Machine-learning estimates, not calculations

crystal, theory, remark, work of separation [J/m^2]
SrP(10-10) on a Sc₂Te₃(001) substrate, estimated r2SCAN+rVV10, -, 0.9
LiZn(110) on a Si(110) substrate, estimated r2SCAN+rVV10, this method failed a lab check: work of separation, 2.2
Fm-3m Pt(100) on Im-3m Li(100), estimated r2SCAN+rVV10, -, 4.1
CdSiAs₂(101) on a CuRhO₂(01-12) substrate, estimated r2SCAN+rVV10, -, 0.9
Pa-3 PdAs2(111) on I4/mmm Th2N2Te(102), estimated r2SCAN+rVV10, this method failed a lab check: work of separation, 1.3
CoSi₂(111) on a MgPd(100) substrate, estimated r2SCAN+rVV10, -, 3.4
Nb(110) on a hexagonal MoTe₂(0001) substrate, estimated r2SCAN+rVV10, this method failed a lab check: work of separation, 1.5
CoSn₂(110) on an Au(110) substrate, estimated r2SCAN+rVV10, -, 2.1
CoAl(110) on WO2(100) (tugarinovite structure), estimated r2SCAN+rVV10, "this method has passed no lab check, and failed one on pairs that react", 2.2
Au(111) on MoSi-ended Mo3Si(001) (A15 structure), estimated r2SCAN+rVV10, "this method has passed no lab check, and failed one on pairs that react", 2.9
Ta₅Si₃(101) on an IrF₃(01-12) substrate, estimated r2SCAN+rVV10, this method failed a lab check: work of separation, 3.3
MnAl(001) on a GeS(100) substrate, estimated r2SCAN+rVV10, this method failed a lab check: work of separation, 2
tetragonal GeO₂(100) on a CsF(100) substrate, estimated r2SCAN+rVV10, -, 0.3
Sr₄P₂O(001) on a Si(100) substrate, estimated r2SCAN+rVV10, -, 1.4
SrTl(110) on a V₂C(010) substrate, estimated r2SCAN+rVV10, -, 2.4
Al(001) coating on Zr-terminated ZrB₂(0001), estimated r2SCAN+rVV10, "this method has passed no lab check, and failed one on pairs that react", 3.9
Li₂Te(111) on an InS(010) substrate, estimated r2SCAN+rVV10, -, 0.5
La₂Hf₂O₇(110) on a cubic CdSe(110) substrate, estimated r2SCAN+rVV10, -, 0.5
Os(10-11) on a TiN(100) substrate, estimated r2SCAN+rVV10, -, 3
Ti₅Se₄(100) on a Ge(111) substrate, estimated r2SCAN+rVV10, this method failed a lab check: work of separation, 1
NdHg(111) on a V₂GaC(0001) substrate, estimated r2SCAN+rVV10, -, 3.1
PtCoO₂(01-12) on a PaIr₃(110) substrate, estimated r2SCAN+rVV10, -, 2.9
CaUO₄(01-12) on a BaF₂(111) substrate, estimated r2SCAN+rVV10, -, 0.5
LiPd(10-11) on a SiGe(110) substrate, estimated r2SCAN+rVV10, this method failed a lab check: work of separation, 2.4